Calculated results with some random noise added

## BN (space group F-43m), Mg on B's site next to S on N's site
approximate HSE06 results
binding energy Eb (Fermi energy at mid-gap, positive means attraction): 0.12 eV

## monoclinic HfO2 (space group P21/c), C on O's site next to F on O's site
approximate HSE06 results
(+4/+2) level's depth below the conduction band minimum: 3.14 eV